Predictions of a model fitted to DFT for possibly hypothetical materials:

CsWBr6 (C2/c) by ML-r2SCAN+U+rVV10 => total magnetic moment per atom 0.076 μB/atom